Machine-learning estimates, not calculations

With ML-predicted r2SCAN+rVV10, we obtain for the Nb3Au(100)/TmMg(100) interface an interface separation energy of 3.45 J/m2.

Calculations on the bcc W(110)/Tl(10-10) interface with ML-predicted r2SCAN+rVV10 yield an interface separation energy of 2.12 J/m2.

With ML-predicted r2SCAN+rVV10, we obtain for the Ru(0001)/Sc2Si2O7(010) interface (remark: this method failed a lab check: work of separation) an interface separation energy of 1.13 J/m2.

Calculations on P63/mmc Nd(0001) on P-6m2 WC(10-10) with ML-predicted r2SCAN+rVV10 yield an interface separation energy of 3.71 J/m2.

With ML-predicted r2SCAN+rVV10, we obtain for the In(110)/MnF2(110) interface (remark: this method failed a lab check: work of separation) an interface separation energy of 0.62 J/m2.

Calculations on the Ni5Ge3(100)/InTe(110) interface with ML-predicted r2SCAN+rVV10 yield an interface separation energy of 1.78 J/m2.

Calculations on the Nb3B4(001)/MgF2(100) interface with ML-predicted r2SCAN+rVV10 (remark: this method failed a lab check: work of separation) yield an interface separation energy of 0.63 J/m2.

With ML-predicted r2SCAN+rVV10, we obtain for P-3m1 PdTe2(0001) on P-31m InSiTe3(0001) (remark: this method failed a lab check: work of separation) an interface separation energy of 0.45 J/m2.

Calculations on the Pd2Si(10-10)/LaMg3(100) interface with ML-predicted r2SCAN+rVV10 yield an interface separation energy of 2.89 J/m2.

Calculations on the Nb2Se3(10-1)/TaSb2(10-1) interface with ML-predicted r2SCAN+rVV10 yield an interface separation energy of 0.43 J/m2.

Calculations on the CoAl(111)/YTaO4(010) interface with ML-predicted r2SCAN+rVV10 (remark: this method failed a lab check: work of separation) yield an interface separation energy of 1.54 J/m2.

Calculations on P-43m Cu3VS4(110) on I41/amd TiO2(101) with ML-predicted r2SCAN+rVV10 yield an interface separation energy of 0.68 J/m2.

With ML-predicted r2SCAN+rVV10, we obtain for R-3m Cs2O(0001) on P-421m AgYTe2(101) an interface separation energy of 0.33 J/m2.

Calculations on the cubic TaN(100)/Hf3AlN(001) interface with ML-predicted r2SCAN+rVV10 yield an interface separation energy of 3.27 J/m2.

With ML-predicted r2SCAN+rVV10, we obtain for P-62m Pd2Si(10-10) on Fm-3m Ir(111) an interface separation energy of 4.03 J/m2.

With ML-predicted r2SCAN+rVV10, we obtain for the Ag2F(01-11)/LaRh(010) interface an interface separation energy of 2.28 J/m2.

With ML-predicted r2SCAN+rVV10, we obtain for the PrB6(111)/ThRh3(110) interface an interface separation energy of 3.5 J/m2.

Calculations on the LiGa(110)/Fe3Al2Si4(010) interface with ML-predicted r2SCAN+rVV10 yield an interface separation energy of 2.12 J/m2.

With ML-predicted r2SCAN+rVV10, we obtain for the CsS(101)/tetragonal ZrO2(100) interface an interface separation energy of 0.89 J/m2.

With ML-predicted r2SCAN+rVV10, we obtain for Fd-3m Si(111) on P-3m1 Sm2O2S(0001) an interface separation energy of 1.72 J/m2.

With ML-predicted r2SCAN+rVV10, we obtain for Fm-3m Pd(100) on P6/mmm YbSi2(11-20) an interface separation energy of 3.7 J/m2.

With ML-predicted r2SCAN+rVV10, we obtain for the LaS(100)/RuP2(101) interface (remark: this method failed a lab check: work of separation) an interface separation energy of 2.33 J/m2.

Calculations on the FePt(001)/Cu(111) interface with ML-predicted r2SCAN+rVV10 yield an interface separation energy of 3.79 J/m2.

Calculations on I4/mmm TiH2(101) on F-43m AlP(110) with ML-predicted r2SCAN+rVV10 (remark: this method failed a lab check: work of separation) yield an interface separation energy of 1.22 J/m2.